Machine-learning estimates, not calculations

surrogate r2SCAN+rVV10 run on F-43m GaN(100) on Fm-3m NaCl(100) finished: work of separation = 0.52 J/m²
surrogate r2SCAN+rVV10 run on Fm-3m ThGe(100) on Fm-3m PbSe(110) (remark: this method failed a lab check: work of separation) finished: work of separation = 1.1 J/m²
surrogate r2SCAN+rVV10 run on NdPt2(111) [Fd-3m] on top of Ti3Se4(10-10) [P6_3/m] finished: work of separation = 2.09 J/m²
surrogate r2SCAN+rVV10 run on K(110) [Im-3m] on top of Ba2HfS4(110) [I4/mmm] (remark: this method failed a lab check: work of separation) finished: work of separation = 0.61 J/m²